# Neural-network predictions for possibly hypothetical materials (not simulated directly)

* OsB2 on ZnTe(001): ML-DFT (r2SCAN) interfacial energy 1.86 J/m2
* Ir2Si/CdSe(000-1) contact: ML-DFT (r2SCAN) interfacial energy 1.22 J/m2
* MoN/3C-SiC(110) contact: ML-DFT (r2SCAN) interfacial energy -2.05 J/m2
* ScSn2/AlSb(001) contact: ML-DFT (r2SCAN) interfacial energy 0.24 J/m2
* ZrBi on ZnS(001): ML-DFT (r2SCAN) interfacial energy -0.06 J/m2
* Fe3Ge/Si(100) contact, with interfacial Ti: ML-DFT (r2SCAN) interfacial energy 1.55 J/m2
* Nb2Se/Si(111) contact: ML-DFT (r2SCAN) interfacial energy 0.43 J/m2
* MgY/InAs(110) contact: ML-DFT (r2SCAN) interfacial energy -2.12 J/m2